Estimates, from a fitted model

# ML-estimated θ_D [K]; ML-estimated average atomic volume [Å³]; ML-estimated highest phonon frequency [cm⁻¹]
Tb4Mg2As2Se8S5, 240 23.7 360
La4P3, 265 26.6 270
Ca-Mg-Sn compound CaMg3Sn2, 321 26.2 240
ScMo2Si2Ge (P4/mmm), 487 15.57 440
CuPdAs (copper palladium arsenide), 212 14.63 230
BeP, 731 12.98 630
Nb2CoC (niobium cobalt carbide), 428 13.15 640
LiGe3 (lithium germanide), 320 19.22 340